Estimates for ideal, clean interfaces

Compound; Theory; Remark; Result
cubic La(110) grown on HfO2(010) (Pbca); ML-predicted r2SCAN+rVV10; this method failed a lab check: work of separation; work of interfacial separation 1.65 J m-2
SrH2(001) grown on YCuS2(100); ML-predicted r2SCAN+rVV10; -; work of interfacial separation 1.05 J m-2
Cu3Au(100) grown on Ta2B(001); ML-predicted r2SCAN+rVV10; -; work of interfacial separation 4.45 J m-2
TiSi(110) grown on Co2B(211); ML-predicted r2SCAN+rVV10; -; work of interfacial separation 3.71 J m-2
K3OI(100) grown on Y2MoO6(010); ML-predicted r2SCAN+rVV10; -; work of interfacial separation 1.55 J m-2
ZnV2O6(001) grown on AlF3(01-12); ML-predicted r2SCAN+rVV10; -; work of interfacial separation 0.73 J m-2
YCu5(10-10) grown on TiRe(100); ML-predicted r2SCAN+rVV10; -; work of interfacial separation 4.04 J m-2
R-3c IrF3(10-14) on I-42d CuInSe2(110); ML-predicted r2SCAN+rVV10; -; work of interfacial separation 1.88 J m-2
P63/mmc Hf2S(0001) on P6/mmm HfB2(10-11); ML-predicted r2SCAN+rVV10; -; work of interfacial separation 4.34 J m-2
Pmn21 Ag3PS4(100) on Fm-3m Rb2PtCl6(110); ML-predicted r2SCAN+rVV10; -; work of interfacial separation 0.3 J m-2
PdTe(10-11) grown on SmRh(110); ML-predicted r2SCAN+rVV10; -; work of interfacial separation 2.05 J m-2
Au(111)/Si-terminated Mo3Si(110); ML-predicted r2SCAN+rVV10; this method has passed no lab check, and failed one on pairs that react; work of separation (WoS) 2.59 J m-2
Pt(110) grown on RbTmO2(10-14); ML-predicted r2SCAN+rVV10; this method failed a lab check: work of separation; work of interfacial separation 1.38 J m-2
F-43m NiMnSb(110) on Fd-3m ScNi2(100); ML-predicted r2SCAN+rVV10; -; work of interfacial separation 3.11 J m-2
Sb(0001)/rutile-type SiO2(100); ML-predicted r2SCAN+rVV10; this method failed a lab check: a work of adhesion's change between two substrates; work of separation (WoS) 0.24 J m-2
ZrAl3(001) grown on Ag2ZnSnS4(110); ML-predicted r2SCAN+rVV10; this method failed a lab check: work of separation; work of interfacial separation 1.41 J m-2
Pm-3m NbIr3(110) on P63/mmc Re(10-10); ML-predicted r2SCAN+rVV10; -; work of interfacial separation 5.25 J m-2
Ta2GaC(0001) grown on Ta4AlC3(0001); ML-predicted r2SCAN+rVV10; -; work of interfacial separation 6.4 J m-2
MgF2(100) grown on CdZnTe2(100) [zincblende (110)]; ML-predicted r2SCAN+rVV10; -; work of interfacial separation 0.23 J m-2
CsS(011) grown on TlI(010); ML-predicted r2SCAN+rVV10; -; work of interfacial separation 0.24 J m-2
FeAs2(010) grown on MgI2(0001); ML-predicted r2SCAN+rVV10; -; work of interfacial separation 0.19 J m-2
ScNiSb(100) grown on BaSnO3(110); ML-predicted r2SCAN+rVV10; -; work of interfacial separation 2.36 J m-2
K(110) on Sr-ended SrZrO3(010) (orthorhombic perovskite structure); ML-predicted r2SCAN+rVV10; this method failed a lab check: a work of adhesion's change between two substrates; work of separation (WoS) 0.37 J m-2
Cu(100) grown on Ni3B(010); ML-predicted r2SCAN+rVV10; -; work of interfacial separation 4.17 J m-2